A fitted model's guesses for materials that may not exist (not simulated directly)

an ML model of the study of a defect (r²SCAN+rVV10, against HSE06's band edges) gives copper substituting for iodine in K2Na4Th3I18 in R3c, No. 161 (remark: further charges may be stable) a mid-gap defect formation energy in the most favourable chemical-potential limit of 2.32 eV.
ML-HSE06 predicts that the (010) surface plane of SrCa14Ni7S22 in Cc, No. 9 (from the bulk band edges) has a valence band maximum below the vacuum level of 5.17 eV.
ML-HSE06 + SOC predicts that the interface of In0.125Ga0.875As0.6875Sb0.3125 with Ge on a (001) GaAs substrate (remark: this method failed a lab check) has a conduction band offset E_c(Ge) − E_c(In0.125Ga0.875As0.6875Sb0.3125) of 0.05 eV.
ML-r2SCAN predicts that BaWC2 in Pnma, No. 62 has an estimated E_g of 0.00 eV.
ML-r2SCAN gives TiPd4Cu5 in P-1, No. 2 a Drude plasma energy ħΩ_p of 3.66 eV.
ML-r2SCAN predicts that a-(ZnO)0.377(Bi2O3)0.175(WO3)0.325(Al2O3)0.123 (remark: a learned potential made the glass) has a total dielectric constant (electronic + ionic) of 15.2.
ML-r2SCAN predicts that Mg3Zn3As4 in Cm, No. 8 (at 300 K) has a k_L (no isotope scattering) of 1.42 W/m-K.
ML-HSE06 predicts that CaYAlTiO6 in Pc, No. 7 has a static dielectric constant of 26.9.
ML-r2SCAN predicts that the (01-1) surface plane of Cs6PtB4S10 in P-1, No. 2 has a surface energy per unit area of 0.14 J/m².
ML-r²SCAN+rVV10 with HSE06 band edges gives Fm-3m HfO2(111) on Cmcm BaPdS2(110) a valence band offset E_v(HfO2) − E_v(BaPdS2) of -3.14 eV.
ML-r²SCAN+D4 gives the (0001) surface of InTe in R3m a surface energy per unit area of 0.08 J/m².
ML-r²SCAN+rVV10 with HSE06 band edges predicts that the Pd (111)/1L-WSi2N4 junction (remark: this method failed a lab check) has a Schottky barrier to the conduction band of 1.34 eV.
ML-r2SCAN predicts that the (201) surface plane of CaLaInO4 in Pca21, No. 29 has a surface energy per unit area of 1.07 J/m².
ML-HSE06 gives Na9Po2TeCl21 in Imm2 an estimated E_g of 3.24 eV.
ML-r²SCAN with HSE06's shift gives a-(SiO2)0.718(Y2O3)0.122(P2O5)0.083(B2O3)0.077 (remark: a learned potential made the glass; this method failed a lab check) an estimated Tauc gap of 6.85 eV.
ML-GW (G0W0 from r²SCAN) gives ScBiSe2S in C2, No. 5 an estimated E_g of 1.81 eV.
ML-r²SCAN with HSE06 band edges predicts that a V3Pd/F-terminated diamond (110) stack (remark: this method failed a lab check) has a Schottky barrier to the conduction band of 0.71 eV.
ML-r²SCAN+rVV10 predicts that Pnnm InS(100) on I-42m Cu2CdSiTe4(001) (remark: this method failed a lab check) has a work of separation W_sep of 0.33 J/m².
ML-HSE06 gives Be3ZnCu2Sn6O12 in P21, No. 4 an estimated E_g of 2.05 eV.
ML-r²SCAN with hybrid band edges gives the amorphous Al0.5Ta0.5O1.45N0.36/4H-SiC heterojunction (remark: a learned potential made the glass; this method failed a lab check) a CBO (barrier for electrons) of 0.10 eV.
ML-r2SCAN gives the (102) surface plane of NaSrP3O9 in P-1, No. 2 a surface energy per unit area of 0.52 J/m².
ML-HSE06 gives the (11-1) surface plane of holmium orthoniobate in P2/c, No. 13 (from the bulk band edges) (remark: 4f levels left out) a valence band maximum below the vacuum level of 8.20 eV.
ML-r2SCAN predicts that the (010) surface of Ca3Hf5Sc5Si9 in Cmcm has a surface energy per unit area of 0.82 J/m².
an ML model of a learned potential predicts that amorphous Se69Y23Ti8 oxide has a density (d) of 3.93 g/cm³.
ML-r²SCAN+rVV10 predicts that LiMoRuIn in F-43m, No. 216 has a ΔE_f of -0.03 eV per atom.
ML-HSE06+D3 gives BeSiTe2 in I-42d, No. 122 a high-frequency relative permittivity of 9.1.
ML-r²SCAN+rVV10 gives the Pd (001)/TiAl-terminated Ti3AlN (001) interface (remark: this method failed a lab check) a work of separation W_sep of 4.93 J/m².
ML-r2SCAN predicts that K3NaZn2Sn2 in Pm, No. 6 has a ΔE_f of -0.23 eV per atom.
ML-r²SCAN+rVV10 with HSE06 band edges gives the CuZn (110)/1L-Bi2Te3 junction (remark: this method failed a lab check) a Schottky barrier to the conduction band of -0.78 eV.
ML-r2SCAN predicts that FrPdIO6 in P312, No. 149 has an electron effective mass m* of 3.1 m_0.
ML-HSE06 + SOC gives the interface of Ge with In0.25Al0.0625Ga0.6875P on a (110) GaAs substrate (remark: this method failed a lab check) a conduction band offset E_c(In0.25Al0.0625Ga0.6875P) − E_c(Ge) of 0.28 eV.
ML-r²SCAN+rVV10 with HSE06 band edges gives the orthorhombic LaRhO3 (100)/trigonal SiO2 (10-10) interface a valence band offset E_v(LaRhO3) − E_v(SiO2) of 2.97 eV.